Rough figures, taken from calculations and perturbed at random.

In the case of the 2D heterostructure HfNI/PtSe2, the ΔE_c (HfNI relative to PtSe2) from approximate r2SCAN+rVV10 with HSE06 band edges is 0.09 eV.
Note that the approximate r2SCAN+rVV10 with HSE06 band edges ΔE_c (CF relative to CdI2) for CF on CdI2 is about -0.07 eV.
In the approximate r2SCAN+rVV10 with HSE06 band edges description of GeSe on SnSb2Te4, the ΔE_c (GeSe relative to SnSb2Te4) is 1.39 eV.
We report the approximate r2SCAN+rVV10 with HSE06 band edges ΔE_c (SnSe2 relative to CdPSe3) for the 2D heterostructure SnSe2/CdPSe3 as -1.16 eV.
Note on the 2D heterostructure ZrSeS/GeSe (remark: unreliable, as it has next to no gap): ΔE_c (ZrSeS relative to GeSe) with approximate r2SCAN+rVV10 with HSE06 band edges is -1.18 eV.
The approximate r2SCAN+rVV10 with HSE06 band edges number for the ΔE_c (In2Se3-tet relative to Bi2Te3) of In2Se3-tet on Bi2Te3 is about 1.15 eV.
For MoSeTe on MoSe2, we find the approximate r2SCAN+rVV10 with HSE06 band edges ΔE_c (MoSeTe relative to MoSe2) to be about 0.40 eV.
For the ΔE_c (PdS2 relative to ZrSe2) for the 2D heterostructure PdS2/ZrSe2, the approximate r2SCAN+rVV10 with HSE06 band edges value is 0.7 eV.
The short answer is that the approximate r2SCAN+rVV10 with HSE06 band edges ΔE_c (WSeTe relative to Mo0.75W0.25Te2) for the 2D heterostructure WSeTe/W0.25Mo0.75Te2 is 0.72 eV.
Based on approximate r2SCAN+rVV10 with HSE06 band edges, the ΔE_c (HfSSe relative to SnS) for the 2D heterostructure HfSSe/SnS is estimated at about -1.73 eV.
The table lists the approximate r2SCAN+rVV10 with HSE06 band edges ΔE_c (GaGeTe relative to MoSi2N4) for the 2D heterostructure GaGeTe/MoSi2N4 as -0.2 eV.
